Machine-learning estimates, not calculations

[ML-estimated HSE06] rutile SnO2 in P42/mnm, Ca at a Sn site paired with Mg in place of one Sn atom (remark: shallow levels aren't counted): thermodynamic charge transition level (+1/0) from the valence band = 0.26 eV
[ML-predicted HSE06] monoclinic ZrO2 in P21/c, complex of silicon on the zirconium site and a nickel interstitial (remark: shallow levels aren't counted): transition level above valence band (+3/+2) = 1.07 eV
[surrogate HSE06] alpha-quartz SiO2 in P3221, strontium at a silicon site beside a F_O substitution: pair binding energy at total charge -3 = -0.03 eV
[ML-r2SCAN] SiC, Ca in interstitial configuration in the +2 charge state, 3C: rate-limiting migration barrier = 2.28 eV
[estimated HSE06] 2H-MoS2 in P63/mmc, Ni occupying one Mo site as a nearest neighbour of Zr on the Mo sublattice (remark: shallow levels aren't counted): -1/-2 level relative to the VBM = 0.24 eV
[ML-predicted HSE06] hexagonal La2O3, P on La's site next to interstitial Mn: equilibrium binding energy at the conduction band's bottom = 1.24 eV
[ML-estimated r2SCAN] zinc-blende AlAs, F atom at an interstitial site, q = +1: migration energy = 1.32 eV
[ML-predicted HSE06] cuprite Cu2O, Ga at an O site paired with a F interstitial: equilibrium binding energy at the valence band's top = 2.03 eV
[estimated r2SCAN] ZrSiO4, +2 state of interstitial Sn, zircon-type: migration enthalpy = 0.81 eV
[ML-predicted HSE06] argutite (GeO2), Si-on-Ge substitution directly beside K at an interstitial site: defect-pair binding energy for Si_Ge(0) + K_i(+1) → Si_Ge–K_i(+1) = 0.13 eV
[ML-HSE06] wurtzite GaN in P63mc, complex of a Be atom at an interstitial site and a Cu interstitial (remark: shallow levels aren't counted): +3/+1 transition level relative to the CBM (downward) = 1.3 eV
[ML-HSE06] monoclinic HfO2, Lu on Hf's site next to interstitial O (remark: shallow levels aren't counted): -1/-3 thermodynamic level (from VBM) = 2.7 eV
[ML-HSE06] BN, Lu interstitial carrying total charge +3, zinc-blende: rate-limiting migration barrier = 2.94 eV
[estimated HSE06] bixbyite In2O3, S_O-Mn_i complex: binding energy at E_F = the conduction band's bottom = 0.14 eV
[surrogate HSE06] zinc-blende GaAs in F-43m, P on Ga's site next to Te on As's site: pair binding energy for a Fermi level at the valence band's top = -0.96 eV
[ML-estimated HSE06] α-Al2O3 in R-3c, Ni interstitial beside W substituting for Al (remark: shallow levels aren't counted): transition level above valence band (+4/+3) = 1.86 eV